Calculated results with some random noise added

We ran approximate HSE06 on the nearest-neighbour configuration of La substituting for Hf and the Sr-on-Hf substitution in Hf0.5Zr0.5O2 in hafnia's polar orthorhombic form, with Hf and Zr in alternate (001) planes (remark: the host may rearrange around La_Hf–Sr_Hf(-1)) and found that its 0/-1 level below the conduction band minimum is 4.79 eV.

We ran approximate HSE06 on In on Ga's site next to a vacancy of Ga in β-Ga2O3 (remark: In_Ga–v_Ga(-3) may not be converged; In_Ga–v_Ga can rearrange into a lower defect) and found that its -2/-3 thermodynamic level below the CBM is 2.06 eV.

We ran approximate HSE06 on the 1NN complex of a single Mg atom replacing Al with N substituting for O in α-Al2O3 and found that its energy of the +3/+2 transition below the conduction band bottom is 7.07 eV.

When As on C's site next to Ge on C's site in diamond is calculated with approximate HSE06 (remark: As_C–Ge_C(-1) has rearranged away from the named sites; the host may rearrange around As_C–Ge_C(-1)), the charge transition level (+1/-1) below the conduction band minimum is 1.82 eV.